Machine-learning estimates, not calculations

compound  space group  system  method  remark  result
Ge-I  -  As-on-Ge substitution with Te substituting for Ge as its nearest neighbour  ML-estimated HSE06  shallow levels aren't counted  +2/+1 ionization level above the VBM 0.21 eV
α-GaN  -  arsenic replacing a nitrogen atom paired with gallium replacing a nitrogen atom  ML-estimated HSE06  -  binding energy associated with As_N(0) + Ga_N(+2) → As_N–Ga_N(+2) 0.95 eV
ZnSe  F-43m  interstitial platinum diffusion, zinc-blende, charge +1  ML-estimated r2SCAN  -  migration enthalpy 0.41 eV
zircon, ZrSiO4  -  N_O substitution paired with interstitial Ni  estimated HSE06  -  binding energy in the neutral charge state 2.23 eV